Values estimated by a neural network for materials that may not exist (not simulated directly)

[ML-HSE06+SOC] junction between Si0.875Sn0.125 and Al0.625Ga0.375As0.125Sb0.875 grown on Si0.1875Ge0.8125(001) (remark: this method failed a lab check): CBM of the second layer relative to the first layer = 0.31 eV
[ML-HSE06] orthorhombic ZnGe2 (Pna2_1), substitutional Sb impurity at the Ge site (SbGe) (remark: further charges may be stable): (+/0) CTL above the VBM = 0.95 eV
[ML-r²SCAN] orthorhombic Ga2BeSiN4 (Pmn2_1): ε_elec from r2SCAN = 4.76
[ML-r²SCAN] monoclinic PdNiCoY (Pc), (010) surface: work function Φ = 3.66 eV
[ML-r²SCAN+rVV10 with HSE06 band edges] film of ScPtSb (100) [F-43m] on MgO (100) [Fm-3m]: VBM of the film relative to the substrate = 3.32 eV
[ML-HSE06+SOC] junction between In0.125Al0.6875Ga0.1875P and In0.625Ga0.375As grown on GaAs(001) (remark: this method failed a lab check): CBM of the second layer relative to the first layer = -0.38 eV
[ML-r²SCAN+rVV10] Ti (0001)/Bi2O3 (010) interface (remark: this method failed a lab check): separation work = 4.34 J m⁻²
[ML-r²SCAN] Mo65Zr35 metallic glass (at.%) (remark: a learned potential made the glass; the modulus is about 15% above a fully relaxed glass's): E = 107 GPa